hexagonal V₂AlC(0001) deposited on cubic HoAuSn(110) | ML-r2SCAN+rVV10 (remark: this method failed a lab check) | interfacial work of separation 3.42 J m-2
tetragonal Cu₂ZnGeSe₄(103) covered by cubic InTe(111) | ML-r2SCAN+rVV10 with HSE06 band edges (remark: this method failed a lab check) | electron barrier height 0.22 eV
Hg₀.₁₂₅Cd₀.₃₁₂₅Mg₀.₅₆₂₅S₀.₇₅Te₀.₂₅–AlAs₀.₅₆₂₅Sb₀.₄₃₇₅ heterointerface, (001) orientation, at the in-plane lattice constant of InP | ML-HSE06 + SOC (remark: this method failed a lab check) | conduction band step from Hg₀.₁₂₅Cd₀.₃₁₂₅Mg₀.₅₆₂₅S₀.₇₅Te₀.₂₅ to AlAs₀.₅₆₂₅Sb₀.₄₃₇₅ 0.66 eV
monoclinic Li₄BeH₆ [Cc, monoclinic] | ML-r2SCAN and HSE06 | high-frequency dielectric constant ε∞ 3.01
hexagonal InN(112̄0) covered by tetragonal TiAl(101) | ML-r2SCAN+rVV10 with HSE06 band edges (remark: this method failed a lab check) | electron barrier height -0.83 eV
rhombohedral Y₆C₃Te₂(0001) [R3̄m, rhombohedral] | ML-RPBE | RPBE-calculated hydrogen adsorption energy ΔE_H* -0.93 eV
orthorhombic Ba₆Sr₉Ru₁₀Se₁₄O₂₁ [Pmmm, orthorhombic], neutral strontium-site vacancy, μ_Sr at the Sr-rich limit | ML-r2SCAN | ΔEf 6.07 eV
monoclinic Ca₂Hg₇In₁₂(101̄) [P2/m, monoclinic] | ML-r2SCAN | surface energy γ 0.43 J m-2
rhombohedral NaYS₂(101̄4) covered by orthorhombic Mo₂C(101) | ML-r2SCAN+rVV10 with HSE06 band edges (remark: this method failed a lab check) | electron barrier height 0.65 eV
rhombohedral Mg₃NiCl₈(0001) [R3̄m, rhombohedral], from the bulk band edges | ML-r2SCAN+U+rVV10 | ionization potential 8.04 eV
tetragonal BaGd₂Sc₂O₇ [P4₂/mnm, tetragonal] | ML-HSE06 | high-frequency dielectric constant ε∞ 4.09
orthorhombic Ti₃CrC₃ [Cmcm, orthorhombic] | ML-r2SCAN | electrical resistivity at 300 K 43.8 μΩ cm
rhombohedral Ag [R3̄m, rhombohedral], dilute Co solute | ML-r2SCAN+rVV10 | impurity solution energy relative to its pure element 1.22 eV
orthorhombic CsK₂LiGe₂Si₂ [P2₁2₁2₁, orthorhombic] | ML-r2SCAN | low-frequency dielectric constant 10.9
trigonal Bi₂O₃ [P3, trigonal], thulium on the oxygen site, defect formation energy minimized over growth conditions | ML-r2SCAN with HSE06 band edges (remark: further charges may be stable) | formation energy (EF = Eg/2) 3.09 eV
amorphous Si54Y46 oxynitride with 23% N | ML-r2SCAN (remark: a learned potential made the glass) | ΔEf -2.88 eV atom⁻¹